Crystal & Symmetry & System & Method & Remark & Result \\
\hline
RaCd2P2 & P-3m1 & antisite Cd on the Ra sublattice & ML-r2SCAN+rVV10 with HSE06 band edges & further charges may be stable & acceptor ionization energy (0/-1) 1.09 eV \\
Sc2Ca3As4 & P21/c & - & ML-r2SCAN+rVV10 & - & hole effective mass 0.52 m_0 \\
Ni5Ga3 contact on CdS (0001) & - & - & ML-r2SCAN with HSE06 band edges & this method failed a lab check & φBn 0.26 eV \\
rhombohedral Sb2Te3 (0001)/anti-Ruddlesden-Popper Ca4P2O (001) stack, lattice match 2 & - & - & ML-r2SCAN+rVV10 with HSE06 band edges & - & valence band discontinuity ΔEv (positive if higher in Sb2Te3) 0.15 eV \\
melt-quenched amorphous Ta27.7Y1.2O71.1 & - & - & ML-r2SCAN+rVV10 & a learned potential made the glass & Young modulus 92 GPa \\
melt-quenched amorphous AsTeSe (atomic ratio As:Te:Se = 59:13:28) & - & - & ML-r2SCAN with HSE06's shift & a learned potential made the glass; this method failed a lab check & estimated Tauc gap 1.02 eV \\
Ga2HfSb2 & R-3m & - & ML-HSE06+D3 & - & formation energy from the elements -0.22 eV atom⁻¹ \\
a-SiO2/(Ac,Sn)Ox/a-HfO2 (Ac:Sn = 50:50 in the interlayer) & - & - & ML-r²SCAN & a learned potential made the glass; this method failed a lab check; the HfO2 is largely crystalline & threshold voltage shift -0.401 V \\
NaRb2BO3 & Pnma & - & ML-r²SCAN & - & static k value 7.6 \\
Mn2GeSb4 & Pnma & neutral Ge monovacancy, Ge-rich & ML-r2SCAN+rVV10 & - & formation enthalpy 0.95 eV \\
amorphous Fe71B29 oxide & - & - & ML-r2SCAN+rVV10 & a learned potential made the glass & E_form -2.20 eV atom⁻¹ \\
CuFe2O4 & Imma & - & ML-HSE06 & - & ion-clamped dielectric constant 5.47 \\
melt-quenched amorphous SiTeSe (atomic ratio Si:Te:Se = 51:35:14) & - & - & ML-r2SCAN+rVV10 & a learned potential made the glass & Young modulus 30.2 GPa \\
Cs2Sr4GaBi & P-3m1 & - & ML-r2SCAN+rVV10 & - & formation energy from the elements -0.37 eV atom⁻¹ \\
P42/mnm IrO2(100) on P4/mmm NbIr(101) & - & - & ML-r2SCAN+rVV10 & this method failed a lab check & W_sep 4.79 J/m^2 \\
non-crystalline Te0.42Sb0.35Si0.23 & - & - & ML-HSE06 & a learned potential made the glass & estimated band gap excluding tail states 1.38 eV \\
two-layer Fe(OH)2 slab & - & - & ML-r2SCAN+rVV10 & this method failed a lab check & work of separation W_sep 0.590 J/m^2 \\
Zr8AgAl2Ba4O4 & Pm & - & ML-GGA-PBEsol & - & modulus of elasticity in shear 33.4 GPa \\
β-In0.5Ga1.5O3/β-Ga2O3 heterojunction, (−201) orientation, at the in-plane lattice constant of β-Al1.25Ga0.75O3 & - & - & an ML model of a dielectric-dependent hybrid + spin-orbit coupling & this method failed a lab check & valence band discontinuity ΔEv (positive if higher in β-In0.5Ga1.5O3) 0.37 eV \\
melt-quenched amorphous GeTeSe (atomic ratio Ge:Te:Se = 4:84:12) & - & - & ML-r2SCAN with HSE06's shift & a learned potential made the glass; this method failed a lab check & estimated Tauc gap 0.53 eV \\
SrSnO3/PbHf0.75Ti0.25O3 heterojunction, (001) orientation, at the in-plane lattice constant of AgTaO3 & - & - & an ML model of a dielectric-dependent hybrid + spin-orbit coupling & this method failed a lab check & valence band discontinuity ΔEv (positive if higher in SrSnO3) -1.68 eV \\
pyrochlore La2Zr2O7 (110) on top of fcc Cu (100), lattice match 4 & - & - & ML-r2SCAN+rVV10 & this method failed a lab check & W_sep 0.94 J/m^2 \\
Rh2Ge contact on c-BN (001) & - & - & ML-r²SCAN & - & interfacial energy per unit area (γ_int) 4.54 J/m^2 \\
Y11TiAl21Sn2Au6 & P4/mmm & - & ML-r²SCAN & - & modulus of elasticity in shear 57 GPa \\